1. InP0.625Sb0.375/InAs0.75P0.25 on GaSb(001): ML-HSE06 + spin-orbit coupling (remark: this method failed a lab check) band offset VBM(first layer) − VBM(second layer) 0.25 eV
2. interface of ZnCdSe (Zn fraction 0.1875) with GaSb on GaSb(001): ML-HSE06 + spin-orbit coupling (remark: this method failed a lab check) band offset VBM(first layer) − VBM(second layer) -1.39 eV
3. In0.0625Al0.9375N/Al0.375Ga0.625N on ZnO(10−10): ML-HSE06 + spin-orbit coupling (remark: this method failed a lab check) band offset VBM(first layer) − VBM(second layer) -0.31 eV
4. interface of In0.1875Ga0.8125As0.6875Sb0.3125 with AlAsSb (Sb fraction 0.125) on AlAs0.875Sb0.125(001): ML-HSE06 + spin-orbit coupling (remark: this method failed a lab check) band offset VBM(first layer) − VBM(second layer) 0.82 eV
5. InAs0.5P0.5/In0.875Al0.125P on InP(001): ML-HSE06 + spin-orbit coupling (remark: this method failed a lab check) band offset VBM(first layer) − VBM(second layer) 0.35 eV
6. interface of AlGaAs (Al fraction 0.125) with SiGe (Ge fraction 0.5) on Si0.375Ge0.625(001): ML-HSE06 + spin-orbit coupling (remark: this method failed a lab check) band offset VBM(first layer) − VBM(second layer) -0.15 eV
7. interface of Zn0.75Cd0.25Se0.4375Te0.5625 with InP on GaAs(001): ML-HSE06 + spin-orbit coupling (remark: this method failed a lab check) band offset VBM(first layer) − VBM(second layer) 0.32 eV
8. ZnS0.125Se0.875/In0.375Ga0.625As on GaAs(001): ML-HSE06 + spin-orbit coupling (remark: this method failed a lab check) band offset VBM(first layer) − VBM(second layer) -1.08 eV
9. interface of In0.9375Ga0.0625As0.375P0.625 with ZnSSe (Se fraction 0.5) on ZnSe(110): ML-HSE06 + spin-orbit coupling (remark: this method failed a lab check) band offset VBM(first layer) − VBM(second layer) 1.16 eV
10. interface of MgSe with CdMgSe (Cd fraction 0.5625) on Zn0.125Cd0.875Se(001): ML-HSE06 + spin-orbit coupling (remark: this method failed a lab check) band offset VBM(first layer) − VBM(second layer) -0.43 eV
11. In0.9375Al0.0625As0.875Sb0.125/In0.375Ga0.625Sb on In0.125Al0.875Sb(001): ML-HSE06 + spin-orbit coupling (remark: this method failed a lab check) band offset VBM(first layer) − VBM(second layer) -0.45 eV
12. In0.5625Ga0.4375As/Al0.3125Ga0.6875As0.75Sb0.25 on In0.25Ga0.75As(001): ML-HSE06 + spin-orbit coupling (remark: this method failed a lab check) band offset VBM(first layer) − VBM(second layer) -0.01 eV